Task: estimate the ML-r2SCAN result for PdAuIn4 in P4/mmm, No. 123.
Answer: reflectance (633 nm) 60.6 %